{"formula": "Ba₁₆AsO₁₅", "sg": "No. 229", "case": "(1 1 0)-oriented surface, from the bulk band edges", "xc": "ML-r2SCAN", "ionization potential [eV]": 2.1}
{"formula": "non-crystalline Ga₁₂S₇Se₆Te₇₅", "xc": "ML-r2SCAN+rVV10", "remark": "a learned potential made the glass", "density [g/cm³]": 5.4}
{"formula": "Ru alloyed with Br (T = 600 K)", "xc": "ML-r2SCAN", "free energy of segregation to grain boundaries [eV]": -1.6}
{"formula": "ZrMoMn₆", "sg": "No. 123", "case": "(1 0 1)-oriented surface", "xc": "ML-r2SCAN+rVV10", "surface energy [J/m2]": 2.2}
{"formula": "ZnIn₂PdSe₄S₂", "sg": "No. 2", "xc": "ML-r2SCAN+rVV10", "remark": "without LO-TO splitting", "highest zone-center phonon [cm-1]": 351}
{"formula": "CoScIrO₄", "sg": "No. 91", "xc": "ML-HSE06", "predicted band gap [eV]": 2.5}
{"formula": "non-crystalline ZrO₂-MgO-HfO₂-TiO₂ (34 mol% MgO, 16 mol% HfO₂ and 9 mol% TiO₂, balance ZrO₂)", "xc": "ML-r2SCAN with HSE06's shift", "remark": "a learned potential made the glass; this method failed a lab check", "predicted Tauc gap [eV]": 4.6}
{"formula": "Sc₃SbTe₂", "sg": "No. 12", "case": "(0 1 0)-oriented surface", "xc": "ML-r2SCAN+rVV10", "surface energy [J/m2]": 0.8}